Properties predicted by machine learning for materials that may not exist

ML-r2SCAN+rVV10 run on ZrRuP2 [P63/mmc], (20-23) surface finished: γ_surf = 1.7 J/m2
ML-r2SCAN+rVV10 run on double-layer Nb2PdSe6 (remark: this method failed a lab check) finished: ideal work of separation = 0.35 J/m2
ML-DFT (r2SCAN) run on glassy zirconium barium silicon oxide (Zr0.45Ba0.31Si0.24O1.69) (remark: a learned potential made the glass) finished: static relative permittivity εr = 15
ML-HSE06 + SOC run on Si0.9375Sn0.0625/Ge interface, strained to Si0.25Ge0.75 (001) (remark: this method failed a lab check) finished: CBM of Ge relative to Si0.9375Sn0.0625 = 0.6 eV
ML-r2SCAN+rVV10 run on 1L PtSe2 supported on Cd(10-10) finished: unrelaxed W_sep = 0.5 J/m2
ML-DFT (r2SCAN) run on Ga5Co6Sc [Cmmm] finished: E_form = -0.3 eV atom⁻¹
ML-DFT (r2SCAN) run on AuGeTe [Pbcn], (110)-oriented surface finished: E_vac − E_VBM = 5.1 eV
ML-r2SCAN+rVV10 with HSE06 band edges run on cubic LaSn3(100)/hexagonal YCuO2(11-22) stack (remark: this method failed a lab check) finished: Schottky barrier height for electrons = 1.6 eV